Within ML-r2SCAN+rVV10, melt-quenched amorphous La$_{0.76}$In$_{0.17}$Sn$_{0.07}$O$_{1.535}$ (remark: a learned potential made the glass) is found to have a Young's modulus of 82 GPa.
Within ML-r2SCAN+U, Nb$_{8}$Co$_{8}$HgSr$_{15}$S$_{48}$ [#82] is found to have a shear modulus of 18.9 GPa.